Learned estimates of DFT results for real and hypothetical materials (not simulated directly)

Q: What does ML-r²SCAN give for the (100) surface plane of LiO3Sb (space group F-43m, No. 216)?
A: The valence band maximum below the vacuum level is 6.84 eV.

Task: estimate the ML-r2SCAN with HSE06 band edges result for the ErGa2–Ge(111) interface (remark: this method failed a lab check; 4f levels left out).
Answer: n-type barrier height 0.38 eV